Estimated by a model fitted to DFT

When the indium–barium complex (In$_{\mathrm{Zr}}$–Ba$_{\mathrm{Zr}}$) in monoclinic ZrO$_2$ (P2$_1$/c) is calculated with ML-predicted HSE (remark: shallow levels aren't counted), the (0/-) charge transition level below the CBM is 4.38 eV.

We ran ML-estimated HSE on the scandium–sodium complex (Sc$_{\mathrm{Hf}}$–Na$_{\mathrm{Hf}}$) in polar orthorhombic HfO$_2$ (Pca2$_1$) (remark: shallow levels aren't counted) and found that its (-/2-) charge transition level below the CBM is 4.77 eV.

When the lithium–beryllium complex (Li$_{\mathrm{i}}$–Be$_{\mathrm{i}}$) in wurtzite GaN (P6$_3$mc) is calculated with surrogate HSE (remark: shallow levels aren't counted), the (3+/+) charge transition level below the CBM is 0.32 eV.

We ran ML-predicted HSE on the carbon–zinc complex (C$_{\mathrm{i}}$–Zn$_{\mathrm{Si}}$) in low quartz (SiO$_2$) (remark: shallow levels aren't counted) and found that its (2+/+) charge transition level below the CBM is 7.4 eV.

We ran estimated HSE on the beryllium–calcium complex (Be$_{\mathrm{i}}$–Ca$_{\mathrm{Al}}$) in wurtzite AlN (remark: shallow levels aren't counted) and found that its (+/-) charge transition level below the CBM is 1.04 eV.

We ran ML-estimated HSE on the germanium–gallium complex (Ge$_{\mathrm{Mo}}$–Ga$_{\mathrm{Mo}}$) in 2H-MoS$_2$ (remark: shallow levels aren't counted) and found that its (2-/3-) charge transition level below the CBM is 0.54 eV.

We ran surrogate HSE on the phosphorus–gallium complex (P$_{\mathrm{N}}$–Ga$_{\mathrm{N}}$) in sinoite (Si$_2$N$_2$O) (remark: shallow levels aren't counted) and found that its (-/2-) charge transition level below the CBM is 1.49 eV.

When the nickel–indium complex (Ni$_{\mathrm{Sn}}$–In$_{\mathrm{Sn}}$) in rutile SnO$_2$ (P4$_2$/mnm) is calculated with estimated HSE (remark: shallow levels aren't counted), the (-/2-) charge transition level below the CBM is 1.1 eV.

When In on Ge's site next to interstitial vanadium (V, which isn't a vacancy) in diamond-cubic Ge (Fd-3m) is calculated with ML-estimated HSE (remark: shallow levels aren't counted), the donor ionization energy (+/0) is 0.2 eV.

We ran ML-estimated HSE on the strontium–selenium complex (Sr$_{\mathrm{W}}$–Se$_{\mathrm{S}}$) in tungstenite (WS$_2$) (P6$_3$/mmc) (remark: shallow levels aren't counted) and found that its (0/-) charge transition level below the CBM is 1.01 eV.

We ran ML-estimated HSE on the nitrogen–chlorine complex (N$_{\mathrm{i}}$–Cl$_{\mathrm{O}}$) in β-Ga$_2$O$_3$ (remark: shallow levels aren't counted) and found that its (3+/2+) charge transition level below the CBM is 3.44 eV.

We ran surrogate HSE on Si on O's site next to interstitial vanadium (V, which isn't a vacancy) in wurtzite ZnO (P63mc) (remark: shallow levels aren't counted) and found that its (3+/2+) charge transition level below the CBM is 1.14 eV.